In place of calculations or measurements, all entries below give a machine-learned model's estimate of what the named method would yield. Some random noise has been added.

For a single Na interstitial placed at the HfGe-on-SiGe(100) interface (remark: an idealized interface), the estimated DFT (r2SCAN) segregation energy (final minus initial energy as the dopant leaves the semiconductor interior for the best interface site) is -1.8 eV.
Our estimated DFT (r2SCAN) estimate of the interfacial segregation energy (energy at the preferred interface site, taking the semiconductor interior as zero) for a single Se atom replacing Si in the interfacial region of ErLaO3/Si(100) (remark: an idealized interface; a learned potential made the glass) is about -1.4 eV.
Question: For Te substituting for Si where Ta2Si meets SiGe(100) (remark: an idealized interface), what is the interface segregation energy (referenced to the dopant inside the semiconductor, negative if the best interface site attracts it) in estimated DFT (r2SCAN)? Answer: about -1.8 eV.
Estimated DFT (r2SCAN) | Yb on Si(100) with one Pd atom in an interstitial position at the interface (remark: an idealized interface) | segregation energy (best interface site versus semiconductor bulk, negative values favour pile-up) | -2.9 eV
Next is SiO2 on Ge(100) with substitutional N at the interface (remark: an idealized interface; a learned potential made the glass), where estimated DFT (r2SCAN) puts the dopant segregation energy at -1.7 eV.
